GaIrMn2 in I-4m2, #119 / ML-DFT-r2SCAN / predicted bandgap energy 0.00 eV
Al2MgSiS2 in P-4m2, #115 / ML-DFT-r2SCAN / predicted bandgap energy 0.93 eV